tungsten-tin-silicon-tellurium glass (12 at.% W, 5 at.% Sn, 10 at.% Si and 73 at.% Te) by ML-r²SCAN+rVV10 (remark: a learned potential made the glass) => density 5.65 g/cm³
RbNa2BS3 [Pmmn] by ML-r²SCAN+rVV10 => mean electron effective mass 1.62 m_e
rhombohedral NaLuO2 [R-3m, rhombohedral], (01-18)-oriented surface, from the bulk band edges by ML-HSE06 => ionization energy 5.49 eV
Mg2CdWO6 [R3], (11-20) surface by ML-r²SCAN => ionization energy 6.84 eV
β-Ga2O3/β-(AlxGa1−x)2O3 (x = 0.125), strained to β-AlIn0.5Ga0.5O3 (010) by an ML model of a dielectric-dependent hybrid with spin–orbit coupling (remark: this method failed a lab check) => hole barrier from the first layer into the second -0.03 eV
amorphous Si95Fe5 oxynitride with 31% N by ML-r²SCAN+rVV10 (remark: a learned potential made the glass) => formation energy -2.24 eV/atom
monoclinic KLi2CdO4 [P21/c, monoclinic], (010)-oriented surface by ML-r²SCAN+rVV10 => ionization energy 3.87 eV
monoclinic GaCe4Bi [C2/m, monoclinic] by ML-r²SCAN => bulk modulus 43.9 GPa
triclinic phosphorus [P-1, triclinic], O_P by ML-HSE06 (remark: further charges may be stable) => transition level above valence band (+1/0) 0.35 eV
Y27.3Hf6.8Si3.8O62.1 glass by ML-r²SCAN with HSE06's shift (remark: a learned potential made the glass; this method failed a lab check) => estimated Tauc gap 5.52 eV
Ru (0001)/NiGe (210) interface by ML-r²SCAN+rVV10 (remark: this method failed a lab check) => work of separation 3.40 J/m²
monoclinic Hf4MgZn6CdRh2 [Cm, monoclinic] by ML-r²SCAN => bulk modulus 123 GPa
hexagonal MgZnSi [P63/mmc, hexagonal], Mg hopping between interstitial positions, path: the easiest by ML-r²SCAN on a learned potential's paths => migration barrier 0.28 eV
hexagonal CeNaH9 [P63/mmc, hexagonal] by ML-r²SCAN => estimated band gap 0.00 eV
Ba2CaAg3Sn4 [P-4m2] by ML-r²SCAN => formation energy -0.49 eV/atom
monoclinic CuMg5O6 [C2/m, monoclinic] by ML-r²SCAN and HSE06 => electronic permittivity 3.29
InSe (0001) (P-6m2) with an orthorhombic PbO (100) overlayer by ML-r²SCAN+rVV10 with HSE06 band edges => valence offset (film less substrate) 0.02 eV
hexagonal Rb2GeSi3O9 [P63/m, hexagonal], (11-20)-oriented surface by ML-r²SCAN => ionization energy 6.26 eV
Mn2Ni5Mo4P9 [P-6m2], (0001) surface by ML-r²SCAN+rVV10 => work function 4.54 eV
tetragonal Mg4SnGe2Rh3 [I4/mmm, tetragonal], (321)-oriented surface by ML-r²SCAN => work function 3.93 eV
ZrAu2 [I4/mmm] by ML-r²SCAN+rVV10 => formation energy -0.64 eV/atom
orthorhombic cadmium tetraiodomercurate [Pbcm, orthorhombic] by ML-r²SCAN+rVV10 => formation energy -0.49 eV/atom
Y16.3Al12.3Si12.3O42.6N16.6 glass by ML-r²SCAN (remark: a learned potential made the glass) => static dielectric constant 12.6
PdSi on AlN(0001) by ML-r²SCAN with HSE06 band edges (remark: this method failed a lab check) => electron barrier 2.72 eV